| Formula | Symmetry | Method | E_f [eV atom⁻¹] |
|---|---|---|---|
| Er2MgSe4 | Fd-3m | ML-r2SCAN+rVV10 | -1.98 |
| CaMg2Sn2 | I4/mmm | ML-DFT (r2SCAN) | -0.39 |
| C26H18N6O12 | P-1 | ML-r2SCAN+rVV10 | -0.14 |
| Rb3Au3Cl8 | C2/c | ML-r2SCAN+rVV10 | -1.26 |
| Zn3Sb5 | Cm | ML-r2SCAN+rVV10 | 0.01 |
| Rb8Na16HfTi2Sb8As4 | P312 | ML-r2SCAN+rVV10 | -0.59 |
| C10H17N3Ag5Mo | P21 | ML-r2SCAN+rVV10 | 0.00 |
| Y7Po4Se2 | Amm2 | ML-r2SCAN+rVV10 | -1.39 |